In place of calculations or measurements, all entries below give a machine-learned model's estimate of what the named method would yield. Some random noise has been added.

The entry for interstitial C attached to a complex of one vacancy and one C on adjoining lattice sites in Ge (remark: all defects neutral) records the ML-HSE06 incremental interstitial binding energy as 3.7 eV.
For the complex formed by tantalum substituting for silicon and the zirconium interstitial (Ta_Si–Zr_i) in zinc-blende Si0.5Ge0.5 (F-43m, no. 216, long-range-ordered alloy), we find the ML-HSE06 E_bind (positive means attraction) for neutral defects to be 1.51 eV.
The binding energy of the added interstitial that ML-HSE06 assigns to a single Cu interstitial added to a vacancy with four In on neighbouring lattice sites in Si (remark: all defects neutral) is about 1.38 eV.
Applied to the complex formed by a Mn atom occupying a Si lattice site and a Mn interstitial in zincblende SiGe (an ordered alloy), ML-HSE06 gives the binding energy for neutral pair from neutral constituents (> 0 is attractive) as 2.4 eV.
According to ML-HSE06, the interstitial binding energy (relative to the existing neutral cluster and a distant neutral interstitial, positive if bound) for one Mn atom in an interstitial position attached to the Ge2V complex in Si equals 3.31 eV.
The ML-HSE06 value of the Eb (positive if bound) for neutral defects for the complex formed by a substitutional Li impurity and a Zn interstitial defect (Li(Ge)–Zn(i)) in germanium is about 1.96 eV.
For Cu on Si's site next to W on Ge's site in zinc-blende SiGe (F-43m, an ordered alloy), ML-HSE06 gives the association energy (positive = bound) for neutral defects as 0.8 eV.
Within ML-HSE06, the total binding energy for the vacancy-dopant cluster Be2NV in diamond-cubic Ge (Fd-3m) (remark: all defects neutral) comes to 2.8 eV.
What does ML-HSE06 give for the binding energy for neutral pair from neutral constituents (> 0 is attractive) of the S-Ti pair (S_{Si}–Ti_{i}) in elemental silicon-I? about 1.19 eV.
System: the dopant-decorated vacancy SiAs3V in diamond-cubic Ge (remark: all defects neutral); functional: ML-HSE06; total vacancy-dopant binding energy: 4.46 eV.
The total binding energy for the dopant-decorated vacancy GaSi3V in germanium (Ge) (remark: all defects neutral), according to ML-HSE06, is 1.2 eV.
We consider a single Na interstitial bound to a complex of one vacancy and two As on adjoining lattice sites in silicon, for which the ML-HSE06 trap binding energy (last interstitial only, all species neutral, positive if trapped) is 2.40 eV.
We report the ML-HSE06 pairing energy (positive means attraction) for neutral pair from neutral constituents for interstitial Cr next to interstitial Zr in diamond-cubic Ge (Fd-3m) as about 1.4 eV.
Using ML-HSE06, we find that the binding energy of the complex (positive = bound) for neutral defects for zinc in an interstitial position next to vanadium in an interstitial position in diamond-cubic germanium (Fd-3m) is 1.09 eV.
Next is the Fe_i-Sr_Si complex in zincblende SiGe (atomically ordered alloy), where ML-HSE06 puts the binding energy (positive if they attract) (between neutral defects) at about 1.95 eV.
Note on the Br<sub>Ge</sub>–Pt<sub>i</sub> complex in zinc-blende SiGe (an ordered alloy): association energy for neutral defects (> 0 is attractive) with ML-HSE06 is about 2.4 eV.
For reference, the ML-HSE06 binding energy (positive if they attract) (between neutral defects) for the N–Co complex (N_i–Co_i) in zinc blende SiGe (an ordered alloy) is 1.63 eV.
